1. Be2 Hf1 Mg2 S9 Sn2 (Iba2): ML-r2SCAN meta-GGA high-frequency dielectric constant ε_∞ (r2SCAN) 7.5
2. SrZn2WO5 (Cm): ML-HSE06 hybrid DFT ε_∞ 4.9
3. Cu1 O8 V4 (Pm): ML-r2SCAN+U and HSE06 ε_∞ 8
4. Ge2 Hf2 Mo1 O12 Ti1 (R-3): ML-r2SCANh ε_∞ 5.0